Output of a DFT surrogate (not first-principles results)

ML-r²SCAN run on zirconium vanadium nitride Zr₂VN₃ (space group No. 71), (015) slab finished: work function = 2.5 eV
ML-r²SCAN+U run on LiWP2O7 (space group P21) finished: mean electron mass = 0.6 m_e
ML-r²SCAN+U run on Co₇Mn₁₃Mg₃IO₄₂ (space group No. 163) finished: shear modulus = 75 GPa
ML-GGA-PBEsol run on calcium bismuth sulfide Ca₂BiS (space group No. 166) finished: phonon-limited resistivity at 300 K = 31 μΩ cm
ML-r²SCAN run on Zn3Co on amorphous ZrO2 with 7 O/nm² between them (remark: a learned potential made the glass; this method failed a lab check) finished: effective work function = 4.6 eV
ML-r²SCAN run on Hf2Zr6Mn3Fe2Ru (space group P4mm), neutral Zr vacancy, Zr-rich finished: defect formation energy = 2.4 eV
ML-HSE run on GaC5NH5I3 (space group P-1), (011) surface, from the bulk band edges finished: ionization energy = 6.5 eV
ML-r²SCAN run on amorphous tin-silicon-tellurium-selenium (16 at.% Sn, 24 at.% Si, 25 at.% Te and 35 at.% Se) (remark: a learned potential made the glass) finished: static dielectric constant = 15
an ML model of a dielectric-dependent hybrid + spin-orbit coupling run on junction between BiLuO₃ and K₀.₅Ag₀.₅Ta₀.₇₅Sb₀.₂₅O₃ on PbZr₀.₇₅Sn₀.₂₅O₃(001) (remark: this method failed a lab check) finished: hole barrier from the first layer into the second = 0.8 eV
ML-r²SCAN with HSE06 band edges run on LaB6 on InGaAs2(001) (remark: this method failed a lab check) finished: electron barrier = -0.2 eV
ML-r²SCAN+rVV10 run on amorphous Hf66Mo22Ti12 oxide (remark: a learned potential made the glass) finished: density = 7.7 g/cm³
ML-r²SCAN+rVV10 run on monolayer SnS2 on TaSe2 finished: unrelaxed work of separation = 0.2 J/m²